Estimated by a model fitted to DFT

R-3m RbLaS2(0001) on Fm-3m PbSe(111)
functional: ML-estimated r2SCAN+rVV10
work of separation W_sep: 0.8 J m-2

Pa-3 RuS2(100) on P42/nmc ZrO2(001)
functional: ML-estimated r2SCAN+rVV10
work of separation W_sep: 0.8 J m-2

PdHg(110) (P4/mmm) grown on Nb3B4(001) (Immm)
functional: ML-estimated r2SCAN+rVV10
work of separation W_sep: 3.1 J m-2

P21/m V2O5(001) on P63mc CuI(10-10)
functional: ML-estimated r2SCAN+rVV10
work of separation W_sep: 0.3 J m-2